| formula | space group | method | estimated band gap Eg [eV] |
|---|---|---|---|
| Cs2Pb2S3 | Pnna | ML-HSE06 | 2.34 |